At the ML-r2SCAN+rVV10 with HSE06 band edges level, orthorhombic Sr2PdO3(001) covered by 3C-Ag(100) (remark: this method failed a lab check) shows an n-type Schottky barrier height of 0.62 eV.